Estimated by a model fitted to DFT

compound, space group, system, method, result
4H-SiC, P63mc, one F atom in an interstitial position and a vacancy on the C sublattice on neighbouring sites, ML-HSE06, binding energy of the neutral pair 4.31 eV
monoclinic HfO2, P21/c, complex of P substituting for Hf and interstitial Co, surrogate HSE06, association energy for P_Hf(-1) + Co_i(+1) → P_Hf–Co_i(0) 1.56 eV
α-quartz SiO2, P3221, Lu_Si-O_i pair, ML-HSE06, neutral-state association energy 1.71 eV